At the ML-DFT-r2SCAN level, monoclinic Ni8In2Sb [C2/m] shows a √⟨v_F²⟩ of 3.41 ×10⁵ m/s.